Surrogate-model predictions

ML-predicted HSE06 gives P on the C sublattice and the N_i defect side by side in 3C-SiC (remark: shallow levels aren't counted) an energy of the +2/+1 transition above the valence band top of 0.77 eV. estimated HSE06 predicts that Zn on the Ga site beside Ca substituting for Ga in zinc-blende GaP [F-43m] (remark: shallow levels aren't counted) has a -1/-2 level below the conduction band minimum of 1.88 eV.